The numbers that follow are not calculations or measurements: all are machine-learned estimates of what the specified method would give. Some random noise has been added.

For the Ru(0001)-on-Ti-terminated PbTiO3(100) interface carrying 1.1e15 chlorine atoms per square centimetre (remark: this method failed a lab check: a work of adhesion's change between two substrates), the relaxed work of separation (cost per unit area of detaching the film, with the impurity on the more favourable face) expected from ML-estimated r2SCAN+rVV10 is 0.5 J/m^2.
For the separation energy per unit area (after relaxation, impurity kept on the side that minimizes the energy) of the Nb(110)/tetragonal zirconia-structured HfO2(101) interface with 0.56 ML of phosphorus (remark: not checked against measurements), ML-estimated r²SCAN yields 0.8 J/m^2.
This section concerns Ti2N(111) coated with Bi(0001), with a sheet density of 2.3e14 oxygen atoms per cm² at the boundary (remark: this method has passed no lab check, and failed one on pairs that react), whose film-substrate work of separation (including relaxation, with the impurity remaining on the surface where it is more stable) in ML-estimated r2SCAN+rVV10 is 0.9 J/m^2.
Note on YF3(001) covered first with 11.5 nitrogen atoms per square nanometre and then with W(110) (remark: not checked against measurements): relaxed adhesion energy (work per area to split the interface, minimized over which surface keeps the impurity) with ML-estimated r²SCAN is about 0.7 J/m^2.
For Ta(110) in contact with tetragonal zirconia-structured HfO2(001) across an interface containing 1.2e15 magnesium atoms per square centimetre (remark: not checked against measurements), the work of separation after relaxation expected from ML-estimated r²SCAN is 1.19 J/m^2.
If ML-estimated r²SCAN is used for a film of Ta(110) on bixbyite-structured In2O3(110) with 1/4 ML of phosphorus at the interface (remark: not checked against measurements), the resulting relaxed separation energy per unit area is 2.2 J/m^2.
